Estimated by a model fitted to DFT

monoclinic ZrO2, nearest-neighbour configuration of an interstitial O atom and I on the O sublattice by estimated HSE06 (remark: shallow levels aren't counted) -> energy of the +3/+1 transition above the valence band top 1.04 eV
β-Si3N4, diffusing Pt interstitials, q = +1 by ML-predicted r2SCAN -> migration barrier 0.52 eV
cubic Y2O3, Ta on the Y site beside a Cu atom occupying an Y site by ML-HSE06 -> binding energy with pair and constituents neutral 6.69 eV
beta-Ga2O3, single Ni interstitial and As on the Ga sublattice side by side by ML-HSE06 (remark: shallow levels aren't counted) -> +3/+2 thermodynamic level (from VBM) 1.89 eV
CaF2 in Fm-3m, N hopping via vacancies, fluorite-type, on F's site, paired with a vacancy of F, charge +1 by estimated HSE06 -> long-range migration barrier 1.3 eV
zinc-blende ZnS, interstitial As carrying total charge -1 by surrogate r2SCAN -> activation energy for migration 0.75 eV
SiC, H substituting C and migrating via a C vacancy with charge +1, 3C by surrogate r2SCAN -> migration barrier 2.79 eV
wurtzite AlN, Ni on Al's site next to interstitial C by ML-estimated HSE06 -> binding energy of the pair in charge state -3 -0.07 eV
CuAu-I ordered InGaAs2 in P-4m2, nearest-neighbour configuration of Al occupying one In site and Hf at a site normally held by Ga, an ordered alloy by ML-predicted HSE06 -> binding energy (positive if they attract) (Al_In(0) + Hf_Ga(+1) → Al_In–Hf_Ga(+1)) -0.01 eV
polar orthorhombic HfO2, N(O) diffusing via V(O), q = +1 by estimated r2SCAN -> hopping barrier for long-range diffusion 1.27 eV
YF3 in Pnma, interstitial nitrogen diffusion, orthorhombic, charge +3 by ML-r2SCAN -> energy barrier for diffusion (excluding formation) 1.01 eV
alpha-SnO, complex of K substituting for Sn and Zn substituting for Sn by surrogate HSE06 -> binding energy in the neutral charge state 0.41 eV
Sc2O3 in Ia-3, vacancy-mediated Ta_Sc (V_Sc partner) in charge state -1, bixbyite by ML-predicted HSE06 -> long-range migration barrier 3.43 eV
anatase TiO2, interstitial Ta atom carrying total charge +5 by estimated HSE06 -> migration barrier 2.41 eV
corundum (Al2O3), Br_O-V_O complex by surrogate HSE06 -> complex binding energy, Br_O(-1) + v_O(-2) → Br_O–v_O(-3) 1.83 eV
BAs in F-43m, Nb migration by the vacancy mechanism, zinc-blende, on B's site, paired with a vacancy of B, charge -2 by ML-predicted r2SCAN -> hopping barrier for long-range diffusion 3.6 eV
α-quartz SiO2, Be interstitial beside a Zr_Si substitution by ML-HSE06 (remark: shallow levels aren't counted) -> thermodynamic +1/0 level above the valence band 4.85 eV
silicon, interstitial Co next to interstitial Mn by ML-HSE06 -> binding energy (positive if they attract) (Co_i(+1) + Mn_i(+1) → Co_i–Mn_i(+2)) 0.06 eV
rutile GeO2, complex of a single Ni interstitial and an interstitial Cu atom at nearest-neighbour separation by surrogate HSE06 -> fixed-charge binding energy for Cu_i(+2) + Ni_i(+1) → Cu_i–Ni_i(+3) -0.34 eV
hexagonal La2O3, substitutional Zr on the La sublattice beside Zn on the La site by estimated HSE06 -> binding energy (positive if they attract) (Zn_La(-1) + Zr_La(+1) → Zn_La–Zr_La(0)) 0.47 eV
crystalline InGaZnO4, with Ga and Zn ordered in rows, Ca on Ga's site next to Mn on Ga's site by ML-HSE06 -> binding energy (positive if they attract) (Fermi level at the valence band's top) 0.25 eV
rutile SnO2, P in place of one Sn atom paired with a Na_i interstitial by ML-estimated HSE06 -> binding energy associated with P_Sn(+1) + Na_i(+1) → P_Sn–Na_i(+2) -0.01 eV
hexagonal GaN, Be_i-Fe_i complex by surrogate HSE06 (remark: shallow levels aren't counted) -> energy of the +4/+3 transition above the valence band top 0.22 eV
rock-salt MgO, nearest-neighbor pair of a K atom at an interstitial site and substitutional B on the Mg sublattice by ML-estimated HSE06 (remark: shallow levels aren't counted) -> transition level above valence band (0/-1) 6.07 eV